- DyMoN3 (dysprosium molybdenum nitride) (space group Pmc2_1): ML-r²SCAN (remark: without LO-TO splitting) ω_max(Γ) 948 cm^-1
- Ag2Mn3(Ta2O7)2 (space group P-1): ML-r2SCAN+U (remark: without LO-TO splitting) ω_max(Γ) 852 cm^-1